Estimates, from a fitted model

# ML-estimated bandgap [electron volts]; ML-estimated total thermal conductivity [W/(cm K)]; ML-estimated volume per atom [Å³]
Sr7Co4SbBrO14: 2.35 0.0173 14.8
NaLaSiO₄: 6.62 0.0217 13.2
Sn₀.₈₂Al₀.₁₈O₂: 4.14 0.228 11.2
Ba6Al2GeS11: 3.14 0.0086 26
In₁.₁₈Ga₀.₈₂O₃: 3.34 0.140 11.8
Cd₂H₉C₆N₄.₈O₇.₂Cl: 4.13 0.0145 10.9
Cd₀.₉₄Nd₀.₀₆O: 2.72 0.0377 13.6
La₀.₀₇TeGe₀.₉₃: 0.61 0.0125 28
orthorhombic MgBrI (Pnma): 5.30 0.0125 31
Cs0.9K0.1MnP: 1.13 0.0330 27
CuIn₂S₄: 1.09 0.0197 21
Ca2ZnMoO6: 2.73 0.0232 11.7
R-3m RbPrTeS: 2.67 0.0155 34
AuCl₂.₇I₀.₃: 2.18 0.0055 27
NaSnSb: 0.38 0.0160 31
EuLiNdSe₃: 1.82 0.0152 25
Ca3Zn0.6Ni1.4O6: 1.31 0.0213 12.0
NaHg₃As₂Cl₃: 1.92 0.0054 26
LaPS₄: 3.56 0.0162 24
Ba₂BNbO₆: 3.53 0.0230 14.5
K₂Mo₃Se₃O₁₆: 3.10 0.0162 15.1
EuB(SbO₄)₂: 3.00 0.052 12.4
NaAlAg₂F₆: 4.75 0.0121 12.4
trigonal S₀.₉₂₃O₀.₀₇₇ (P3₁21): 2.74 0.0160 25
monoclinic Zr₀.₆₃Ti₀.₃₇S₃ (P2₁/m): 1.48 0.0341 19.6
PtSeS: 0.85 0.154 19.3
Ca2MgCu2Se2O2: 2.55 0.0208 15.8
SnCl₀.₀₄Br₁.₉₆: 3.33 0.0067 31
CeAgSe₂: 1.45 0.0097 25
MoSe1.7Te0.3: 1.45 0.152 21
CsNbWS₆: 1.70 0.0122 27
KPMnS₄: 2.90 0.0167 25